Estimated by a model fitted to DFT

alpha-Al2O3, Sc occupying one Al site adjacent to a single Be atom replacing Al by ML-estimated HSE06 => binding energy at E_F = the conduction band's bottom -0.04 eV
C (Fd-3m), complex of substitutional Cl on the C sublattice and Si substituting for C by ML-HSE06 => E_B (neutral) 0.44 eV
rutile GeO2, K interstitial adjacent to the K_i defect by ML-estimated HSE06 => complex binding energy for total charge +2 -0.15 eV
zinc-blende gallium arsenide, complex formed by beryllium at an interstitial site and vanadium at an interstitial site by ML-estimated HSE06 => complex binding energy for Fermi energy at the valence band edge (energy released on pairing) -0.72 eV
monoclinic HfO2, H atom at an interstitial site beside an extra, interstitial C atom by estimated HSE06 => binding energy (positive if they attract) (C_i(0) + H_i(+1) → C_i–H_i(+1)) 0.82 eV
bixbyite In2O3, S on the O sublattice in the first coordination shell of an extra O atom between lattice sites by ML-HSE06 => binding energy (positive if they attract) (S_O(+2) + O_i(0) → S_O–O_i(+2)) 1.98 eV
cubic Y2O3, Zn on Y's site next to interstitial Li by ML-predicted HSE06 => pair binding energy at total charge 0 0.93 eV
β-Ga2O3, Sr_Ga substitutional defect next to the C-on-O substitution by ML-predicted HSE06 => energy gain upon C_O(+1) + Sr_Ga(-1) → C_O–Sr_Ga(0) 0.98 eV
α-quartz SiO2, nearest-neighbour configuration of substitutional Si on the O site and a single Cu interstitial by ML-HSE06 => E_B (neutral) 4.32 eV
rhombohedral LaAlO3 (R-3c), Cd on the La site next to Ge substituting for La by estimated HSE06 => pair binding energy at total charge -2 0.1 eV
CuAu-I ordered InGaAs2, Co interstitial beside Mg at an In site, an ordered alloy by ML-HSE06 => binding energy with pair and constituents neutral 1.11 eV
Hf0.5Zr0.5O2 in hafnia's polar orthorhombic form, with Hf and Zr in alternate (001) planes, complex of N occupying one O site and Ag occupying one Zr site at nearest-neighbour separation by ML-estimated HSE06 => pair binding energy at total charge -4 -0.47 eV
3C-SiC (F-43m), O on C's site next to Sn on C's site by estimated HSE06 => binding energy evaluated at mid-gap 0.54 eV
wurtzite AlN (P63mc), first-neighbour pair formed by one Ta atom in place of a host Al atom and the K interstitial by ML-HSE06 => binding energy of the neutral pair 1.41 eV
wurtzite GaN (P63mc), V_Ga vacancy next to a Na atom at an interstitial site by estimated HSE06 => E_B (neutral) 3.5 eV
hexagonal La2O3, S at an O site beside N in place of one O atom by estimated HSE06 => binding energy associated with N_O(-1) + S_O(+2) → N_O–S_O(+1) 1.44 eV
zinc-blende InP, nearest-neighbor pair of a Ni_i interstitial and tungsten at an indium site by surrogate HSE06 => binding energy associated with W_In(+2) + Ni_i(+1) → W_In–Ni_i(+3) 0.03 eV
cassiterite (SnO2), N atom at an interstitial site next to a N atom at an interstitial site by ML-predicted HSE06 => binding energy associated with N_i(+1) + N_i(+1) → N_i–N_i(+2) 1.61 eV
cubic Sc2O3 (Ia-3), Y occupying one Sc site paired with a single Nb atom replacing Sc at nearest-neighbour distance by estimated HSE06 => pair binding energy at total charge +2 0.13 eV
zinc-blende ZnS (F-43m), Cu at an interstitial site and Cd at a site normally held by Zn side by side by ML-HSE06 => binding energy (positive if they attract) (between neutral defects) 0.25 eV
c-Si, H_i interstitial beside interstitial Cu by ML-predicted HSE06 => binding energy of the complex formed via Cu_i(+1) + H_i(-1) → Cu_i–H_i(0) 1.29 eV
zinc-blende AlAs, In_Al-Fe_i complex by estimated HSE06 => binding energy for In_Al(0) + Fe_i(+1) → In_Al–Fe_i(+1) 0.08 eV
B1 MgO, Sn_Mg substitutional defect directly beside F on the O sublattice by ML-HSE06 => complex binding energy for total charge -1 1.53 eV
β-Si3N4, complex of lithium substituting for silicon and phosphorus on the silicon site by ML-estimated HSE06 => pair binding energy at total charge -4 -0.61 eV